Machine-learning estimates, not calculations

orthorhombic Sr3SiO(001)/cubic AlAs(110) interface by surrogate r²SCAN+rVV10 -> W_sep 1.02 J/m^2
Pm-3m VIr3(110) on Pm-3n Nb3Au(110) by surrogate r²SCAN+rVV10 -> W_sep 6.38 J/m^2
tetragonal Nb3B2(111)/monoclinic As2S3(010) interface by surrogate r²SCAN+rVV10 (remark: this method failed a lab check: work of separation) -> W_sep 3.13 J/m^2
P6/mmm NbB2(0001) on P63/mmc Ho(10-11) by surrogate r²SCAN+rVV10 -> W_sep 4.22 J/m^2
monoclinic TaS3(10-1)/orthorhombic V2B3(010) interface by surrogate r²SCAN+rVV10 -> W_sep 2.21 J/m^2
cubic SrTl(110)/W(100) (Im-3m) interface by surrogate r²SCAN+rVV10 -> W_sep 2.39 J/m^2
cubic LiCl(100)/rhombohedral NiCl2(0001) interface by surrogate r²SCAN+rVV10 -> W_sep 0.22 J/m^2
trigonal ThCu2P2(10-11)/orthorhombic AlInN2(100) [wurtzite (11-20)] interface by surrogate r²SCAN+rVV10 -> W_sep 1.62 J/m^2
cubic PdCu3(100)/cubic YPt3(100) interface by surrogate r²SCAN+rVV10 -> W_sep 4.02 J/m^2
monoclinic Ga2O3(100)/cubic Mg3NF3(100) interface by surrogate r²SCAN+rVV10 -> W_sep 1.9 J/m^2
cubic Bi2Ru2O7(111)/rhombohedral BaSiF6(11-20) interface by surrogate r²SCAN+rVV10 (remark: this method failed a lab check: work of separation) -> W_sep 0.52 J/m^2
tetragonal MoO2(101)/tetragonal RbAgO(110) interface by surrogate r²SCAN+rVV10 (remark: this method failed a lab check: work of separation) -> W_sep 1.22 J/m^2
trigonal Te(10-10)/tetragonal Ba2PbO4(110) interface by surrogate r²SCAN+rVV10 -> W_sep 0.45 J/m^2
tetragonal Zr3GeO8(103)/rhombohedral CaCN2(11-20) interface by surrogate r²SCAN+rVV10 -> W_sep 1.27 J/m^2
cubic SmRh(110)/tetragonal CuInSe2(101) interface by surrogate r²SCAN+rVV10 (remark: this method failed a lab check: work of separation) -> W_sep 1.84 J/m^2
hexagonal Ti(0001)/rhombohedral Ag3AsS3(11-20) interface by surrogate r²SCAN+rVV10 (remark: this method failed a lab check: work of separation) -> W_sep 3.12 J/m^2
cubic LaBi(100)/cubic GeTe(100) interface by surrogate r²SCAN+rVV10 (remark: this method failed a lab check: work of separation) -> W_sep 0.79 J/m^2
cubic LuMg(110)/tetragonal Nb3Si(110) interface by surrogate r²SCAN+rVV10 -> W_sep 3.03 J/m^2
interface between Na(110) and Zr-terminated 211 MAX-structured Zr2SnC(0001) by surrogate r²SCAN+rVV10 (remark: this method has passed no lab check, and failed one on pairs that react) -> W_sep 1.26 J/m^2
cubic BaSnO3(110)/tetragonal AlInP2(112) [zincblende (110)] interface by surrogate r²SCAN+rVV10 -> W_sep 1.77 J/m^2
hexagonal Nb2AlC(0001)/tetragonal CuBSe2(103) interface by surrogate r²SCAN+rVV10 (remark: this method failed a lab check: work of separation) -> W_sep 3.04 J/m^2
trigonal BaSb2O6(11-20)/monoclinic SrAl4O7(100) interface by surrogate r²SCAN+rVV10 -> W_sep 1.57 J/m^2
hexagonal PdTe(10-10)/orthorhombic SrNbO3(100) interface by surrogate r²SCAN+rVV10 -> W_sep 1.55 J/m^2
Pm-3m Ti3AlN(100) on Fm-3m NaI(100) by surrogate r²SCAN+rVV10 (remark: this method failed a lab check: work of separation) -> W_sep 0.41 J/m^2